Estimates from a network trained on simulations (not simulated directly).

ML-r2SCAN+rVV10 run on melt-quenched amorphous As0.19Sb0.17Te0.64 (remark: a learned potential made the glass) finished: density = 5.69 g/cm3
ML-RPBE run on tetragonal As2AuCe [P4/nmm, #129], (1 1 2)-oriented surface finished: E_ads of CH3 (RPBE) = 0.67 eV
ML-HSE06 with spin–orbit coupling run on Ga0.75Al0.25P/ZnSe heterojunction, strained to InAs (001) (remark: this method failed a lab check) finished: conduction band discontinuity ΔEc (positive if higher in ZnSe) = 0.20 eV
ML-r²SCAN run on α-tantalum, dilute Mn impurity finished: heat of solution ΔH_sol from the pure element = 0.27 eV
ML-r2SCAN+U run on triclinic CsF10NbNi2O2Sn [P-1, #2] finished: mh* = 15.1 mₑ
ML-r2SCAN with HSE06 band edges run on PtSn2 on Ge (111) (remark: this method failed a lab check) finished: n-type Schottky barrier = 0.71 eV
ML-r2SCAN+rVV10 run on melt-quenched amorphous Nb0.33La0.24Se0.43 (remark: a learned potential made the glass) finished: energy of formation ΔEf = -1.16 eV per atom
ML-r²SCAN run on film of largely disordered Lu on amorphous ZrO2, with 4.5 interfacial O atoms per nm² (remark: a learned potential made the glass; this method failed a lab check) finished: effective work function = 3.46 eV
ML-r²SCAN run on melt-quenched amorphous Si0.48La0.4B0.12O1.74 (remark: a learned potential made the glass) finished: static relative permittivity = 11.8
ML-r²SCAN run on LiMo3O8 [C2/m] finished: conduction-band effective mass = 2.36 mₑ
ML-HSE06 run on orthorhombic Co3MgMn3NiTe8 [Pbam, #55] finished: estimated VBM–CBM gap = 0.13 eV
ML-r2SCAN+rVV10 run on monoclinic S3TeV [P2_1/m, #11] finished: formation energy = -0.55 eV per atom